{"compound": "crystalline Nb3HfN4/a-HfO2 interface, with 7 interfacial O atoms per nm²", "method": "ML-r2SCAN meta-GGA", "remark": "a learned potential made the glass", "work of separation W_sep without relaxation [J/m^2]": 4.37}
{"compound": "W3Fe on amorphous ZrO2", "method": "ML-r2SCAN meta-GGA", "remark": "a learned potential made the glass", "work of separation W_sep without relaxation [J/m^2]": 3.20}
{"compound": "crystalline Pd3Hf/a-HfO2 interface, with 2 interfacial O atoms per nm²", "method": "ML-r2SCAN meta-GGA", "remark": "a learned potential made the glass", "work of separation W_sep without relaxation [J/m^2]": 3.59}
{"compound": "SrY on amorphous ZrO2", "method": "ML-r2SCAN meta-GGA", "remark": "a learned potential made the glass", "work of separation W_sep without relaxation [J/m^2]": 3.67}
{"compound": "crystalline W3ZrN4 on amorphous ZrO2", "method": "ML-r2SCAN meta-GGA", "remark": "a learned potential made the glass", "work of separation W_sep without relaxation [J/m^2]": 1.60}
{"compound": "largely disordered NiY/a-HfSiO4 interface", "method": "ML-r2SCAN meta-GGA", "remark": "a learned potential made the glass", "work of separation W_sep without relaxation [J/m^2]": 3.11}
{"compound": "crystalline W3MoC4 on amorphous HfO2", "method": "ML-r2SCAN meta-GGA", "remark": "a learned potential made the glass", "work of separation W_sep without relaxation [J/m^2]": 1.62}
{"compound": "crystalline Cr3Ir/a-ZrO2 interface", "method": "ML-r2SCAN meta-GGA", "remark": "a learned potential made the glass", "work of separation W_sep without relaxation [J/m^2]": 3.24}
{"compound": "Re3Nb/a-ZrO2 interface, with 4.5 interfacial O atoms per nm²", "method": "ML-r2SCAN meta-GGA", "remark": "a learned potential made the glass", "work of separation W_sep without relaxation [J/m^2]": 3.38}
{"compound": "Tl3Al/a-HfO2 interface", "method": "ML-r2SCAN meta-GGA", "remark": "a learned potential made the glass", "work of separation W_sep without relaxation [J/m^2]": 0.80}
{"compound": "largely disordered Tl3W/a-HfO2 interface", "method": "ML-r2SCAN meta-GGA", "remark": "a learned potential made the glass", "work of separation W_sep without relaxation [J/m^2]": 0.64}
{"compound": "crystalline Os3Ru/a-ZrO2 interface, with 2 interfacial O atoms per nm²", "method": "ML-r2SCAN meta-GGA", "remark": "a learned potential made the glass", "work of separation W_sep without relaxation [J/m^2]": 1.90}